Surrogate-model predictions for materials that may not exist (not simulated directly).

Compound & Symmetry & System & Method & Remark & Result \\
\hline
VNSn4 & No. 97 & - & ML-r2SCAN & - & formation energy -0.07 eV per atom \\
AgFeGeTe4 & No. 82 & - & ML-HSE06+D3 & - & predicted band gap 0.98 eV \\
Ti3NbC & No. 12 & (001) slab & ML-r2SCAN & - & surface energy 2.17 J/m² \\
MgS/B heterojunction, (001) orientation, at the in-plane lattice constant of Ge & - & - & ML-HSE06 + SOC & this method failed a lab check & hole barrier from the first layer into the second -2.02 eV \\
Heusler Pd2ZrSn & - & (110) slab & ML-r2SCAN & - & work function 4.14 eV \\
RaCa2Sn3Te3O18 & No. 149 & temperature: 300 & ML-r2SCAN & - & mean lattice thermal conductivity with one isotope of each element at 300 K by the Boltzmann equation in r2SCAN 5.7 W/(m K) \\
Ra2HfTiO6 & No. 225 & - & ML-G0W0 with spin-orbit coupling & - & predicted band gap 4.15 eV \\
Sn(100) deposited on AlN(10−10) (wurtzite structure) & - & - & ML-r²SCAN+rVV10 with HSE06 band edges & - & electron barrier 2.64 eV \\